Neural-network predictions for materials that may not exist (not first-principles results)

* GaBBiSe [R3m]: ML-r2SCAN+rVV10 density of states at the Fermi energy including spin-orbit interaction 0.235 per eV per atom
* HfNb10V2PtAu4 [I-4m2]: ML-r²SCAN density of states at the Fermi energy including spin-orbit interaction 0.94 per eV per atom